Estimated by a model fitted to DFT

1. film of cubic HfN(100) on NiAs-type RhTe(10-11): ML-r2SCAN+rVV10 work of separation 2.52 J/m²
2. film of cubic TiW(100) [bcc (100)] on cubic Ir3Ge7(110): ML-r2SCAN+rVV10 work of separation 3.81 J/m²
3. film of L12 ThRh3(100) on tetragonal HfH2(101): ML-r2SCAN+rVV10 work of separation 4.32 J/m²
4. P6/mmm YB2(10-11) on R-3m AgInO2(01-12): ML-r2SCAN+rVV10 (remark: this method failed a lab check: work of separation) work of separation 2.82 J/m²
5. film of trigonal HfS2(0001) on hexagonal BaAgP(10-10): ML-r2SCAN+rVV10 work of separation 0.45 J/m²
6. film of tetragonal Hf3Ge2(100) on inverse perovskite K3AuO(100): ML-r2SCAN+rVV10 (remark: this method failed a lab check: work of separation) work of separation 1.11 J/m²
7. film of hexagonal Re(0001) on rhombohedral B13C2(0001): ML-r2SCAN+rVV10 work of separation 5.76 J/m²
8. film of hexagonal Hf5Ge3(10-10) on orthorhombic BaPd(010): ML-r2SCAN+rVV10 work of separation 1.87 J/m²
9. Cmcm CaAg(010) on P6/mmm NbAu2(11-20): ML-r2SCAN+rVV10 work of separation 2.28 J/m²
10. film of cubic MgAu(110) on trigonal TiTe2(0001): ML-r2SCAN+rVV10 work of separation 0.88 J/m²
11. Fm-3m Rh2P(110) on Fm-3m Ag(100): ML-r2SCAN+rVV10 work of separation 2.23 J/m²
12. film of hexagonal Mg(10-10) on trigonal SrSb2O6(11-20): ML-r2SCAN+rVV10 (remark: this method failed a lab check: work of separation) work of separation 3.26 J/m²
13. film of orthorhombic Pd7Se4(110) on body-centered tetragonal Pa(101): ML-r2SCAN+rVV10 work of separation 4.13 J/m²
14. I-4 Ni3P(110) on P4/mmm TiAlN2(110) [rock salt (100)]: ML-r2SCAN+rVV10 work of separation 2.3 J/m²
15. film of tetragonal Ba2SnO4(001) on tetragonal Ba2ZrO4(001): ML-r2SCAN+rVV10 work of separation 1.48 J/m²
16. film of tetragonal ZnF2(100) on zircon-type HfSiO4(110): ML-r2SCAN+rVV10 work of separation 2.06 J/m²
17. film of hexagonal TiB2(0001) on α-Co2Si(100): ML-r2SCAN+rVV10 work of separation 5.68 J/m²
18. film of monoclinic ZnAs2(100) on B1 LiF(100): ML-r2SCAN+rVV10 work of separation 0.19 J/m²
19. film of hexagonal Ti(10-10) on cubic GeTe(100): ML-r2SCAN+rVV10 (remark: this method failed a lab check: work of separation) work of separation 3.18 J/m²
20. film of hexagonal C(0001) on cubic Pd3Sn(111): ML-r2SCAN+rVV10 work of separation 0.53 J/m²
21. film of bct In(101) on orthorhombic Zr3AlN(010): ML-r2SCAN+rVV10 work of separation 3.07 J/m²
22. film of fcc Cu(111) on cubic ZrRu(100): ML-r2SCAN+rVV10 work of separation 3.51 J/m²
23. film of orthorhombic PdP2O6(010) on cubic GaSb(110): ML-r2SCAN+rVV10 work of separation 0.54 J/m²
24. film of monoclinic ScAl3N4(010) [wurtzite (11-20)] on rhombohedral SnSb2Te4(0001): ML-r2SCAN+rVV10 work of separation 0.48 J/m²
25. R-3m Ti8C5(0001) on R-3m Pt3Te4(0001): ML-r2SCAN+rVV10 work of separation 2.76 J/m²
26. film of cubic ThO2(111) on cubic Na2S(111): ML-r2SCAN+rVV10 work of separation 0.28 J/m²
27. film of cubic SrHg(100) on rhombohedral YI3(0001): ML-r2SCAN+rVV10 (remark: this method failed a lab check: work of separation) work of separation 0.44 J/m²
28. B-type pentoxide-type Ta2O5(100)–La(001) interface: ML-r2SCAN+rVV10 (remark: this method failed a lab check: a work of adhesion's change between two substrates) work of separation 1.89 J/m²
29. film of CuAu-I-type MnPt(001) on hexagonal Mg(10-10): ML-r2SCAN+rVV10 work of separation 2.78 J/m²
30. film of cubic ScS(100) on tetragonal Sn(110): ML-r2SCAN+rVV10 work of separation 0.95 J/m²
31. film of orthorhombic Y4C5(010) on cubic ZrN(100): ML-r2SCAN+rVV10 work of separation 2.16 J/m²
32. Pbcn Rh2S3(100) on Pm-3m Mg3NF3(100): ML-r2SCAN+rVV10 work of separation 1 J/m²